A fitted model's guesses for possibly hypothetical materials (not calculations)

We ran ML-r2SCAN+rVV10 on Ag2SrTe4 (I-42m) and found that its resistivity times mean free path along worst axis is 149 ×10⁻¹⁶ Ω m². When Sr2Sc2Se3SF2 (P-1) is calculated with ML-r2SCAN+rVV10, the distance to the next conduction band is 0.45 eV. When La2Si3Ge3Ru2 (P1) is calculated with ML-r2SCAN, the cohesive energy is 5.30 eV/atom. When rhombohedral SrAl₉In₂ (R-3m, No. 166) is calculated with ML-r2SCAN, the interband ε2 (5 eV) is 2.11. When trigonal CsFeTeO₆ (P312, No. 149) is calculated with ML-r2SCAN+U shifted to the HSE06 gap, the refractive index at 589 nm is 2.23. When InAs/InAsP (62.5% P), coherently strained to (110)-oriented InP is calculated with ML-HSE06 + spin-orbit coupling, the estimated first layer's gap is 0.347 eV. We ran ML-r2SCAN + spin-orbit coupling on CuSbOTe (Pbcm) and found that its valence spin splitting is 0.00 meV. When tetragonal Fr₅HF₄ (I4/m, No. 87) is calculated with ML-r2SCAN + spin-orbit coupling, the valence spin splitting coefficient α is 0.0000 eV Å. When Ta2MnSi3 (P63/mmc) is calculated with ML-r2SCAN, the transverse sound speed is 3.76 km/s. When Ba4Sr5Zn2 (P2/m) is calculated with ML-r2SCAN, the interband ε2 (1.5 eV) is 13.4. We ran ML-r2SCAN+U and HSE06 on triclinic Sr₂Fe(BO₃)₂ (P-1, No. 2) and found that its refractive index is 1.78. We ran ML-r2SCAN on Co5Zn3 (Cmmm) and found that its largest atomic moment is 1.94 μB. When orthorhombic CaGe₆N₈ (Imm2, No. 44) is calculated with ML-r2SCAN, the elastic constant (C12) is 67 GPa. When amorphous W56B29Mg15 is calculated with ML-r2SCAN (remark: a learned potential made the glass), the mean coordination is 11.6. When orthorhombic SrRh₃SiAs (Cmcm, No. 63) is calculated with ML-r2SCAN, the interband ε2 (2 eV) is 17.9. When triclinic Zn₈Sb₆Te₅Se₆S₆ (P-1, No. 2) is calculated with ML-r2SCAN+rVV10 and r2SCAN, the electron polaron binding is 19 meV.